Estimates from a network trained on simulations.

When Bi₄P₅Y₂ in I4/mmm, tetragonal is calculated with ML-r²SCAN, the ħω_p is 4.59 eV.
We ran ML-r²SCAN on Ge₆Ir₆LaRu₃Tm₂ in P6/mmm, hexagonal and found that its ħω_p is 3.39 eV.